Rough figures, taken from calculations and perturbed at random

α-Al2O3, Ge_Al-Hf_Al pair by approximate HSE06 → equilibrium binding energy at mid-gap -0.58 eV
monoclinic HfO2, Ba_Hf-Mg_Hf complex by approximate HSE06 (remark: the host may rearrange around Ba_Hf–Mg_Hf(0); the host may rearrange around Ba_Hf(0)) → binding energy, neutral complex from neutral partners 1.98 eV
cubic Sc2O3 in Ia-3, fluorine in place of one oxygen atom paired with a silicon atom occupying a scandium site by approximate HSE06 → pair binding energy for a Fermi level at mid-gap 0.14 eV
Hf0.5Zr0.5O2 in hafnia's polar orthorhombic form, with Hf and Zr in alternate (001) planes, substitutional Sr on the Hf sublattice beside N substituting for O by approximate HSE06 → binding energy of the complex formed via N_O(-1) + Sr_Hf(-2) → N_O–Sr_Hf(-3) -0.63 eV
β-Si3N4, Hf substituting for Si adjacent to substitutional Al on the Si site by approximate HSE06 → binding energy for E_F pinned at mid-gap 0.1 eV
beta-Ga2O3 in C2/m, Si occupying one Ga site immediately neighbouring Li on the Ga sublattice by approximate HSE06 → neutral binding energy 4.01 eV
sinoite (Si2N2O), Al replacing a Si atom next to O substituting for N by approximate HSE06 (remark: the host may rearrange around Al_Si–O_N(-2)) → binding energy (positive if they attract) (Al_Si(-1) + O_N(-1) → Al_Si–O_N(-2)) -0.62 eV
monoclinic ZrO2, Ta_Zr-Y_Zr pair by approximate HSE06 → binding energy of the neutral pair 4.53 eV
wurtzite AlN, nearest-neighbour configuration of the S-on-N substitution and C substituting for N by approximate HSE06 → binding energy evaluated at the conduction band's bottom -0.03 eV
silicon, single Bi atom replacing Si in the first coordination shell of one Ga atom in place of a host Si atom by approximate HSE06 → charge-neutral pair binding energy 1.47 eV
h-BN in P63/mmc, H_i interstitial beside a Si_B substitution by approximate HSE06 → complex binding energy, Si_B(+1) + H_i(-1) → Si_B–H_i(0) 3.04 eV
4H-SiC, vanadium replacing Si complexed with Be replacing Si by approximate DFT-HSE06 → binding energy of the complex ((Be<sub>Si</sub>–vanadium<sub>Si</sub>)<sup>2-</sup> formed from Be<sub>Si</sub><sup>2-</sup> + vanadium<sub>Si</sub><sup>0</sup>, positive means attraction) 0.63 eV
α-quartz SiO2, Mg at a site normally held by Si in the first coordination shell of interstitial F by approximate HSE06 (remark: Mg_Si–F_i(+2) can rearrange into a lower defect; the host may rearrange around Mg_Si–F_i(+2); Mg_Si–F_i can rearrange into a lower defect; the host may rearrange around Mg_Si(+1); a lower state of Mg_Si(+1) may be missing; F_i(+1) can rearrange into a lower defect; F_i can rearrange into a lower defect) → binding energy (positive if they attract) (Mg_Si(+1) + F_i(+1) → Mg_Si–F_i(+2)) 1.36 eV
wurtzite GaN, Cd replacing a Ga atom next to a F atom at an interstitial site by approximate HSE06 (remark: Cd_Ga–F_i(+1) can rearrange into a lower defect; Cd_Ga–F_i can rearrange into a lower defect; F_i can rearrange into a lower defect) → binding energy at E_F = the valence band's top 0.18 eV
hexagonal La2O3, O at an interstitial site and one Ge atom in place of a host La atom on neighbouring sites by approximate HSE06 → stabilization energy of the pair in Ge_La(+1) + O_i(-2) → Ge_La–O_i(-1) 1.26 eV
crystalline InGaZnO4, with Ga and Zn ordered in rows, gallium replacing a zinc atom beside aluminum substituting for zinc by approximate HSE06 → energy released by the reaction Al_Zn(+1) + Ga_Zn(+1) → Al_Zn–Ga_Zn(+2) -0.14 eV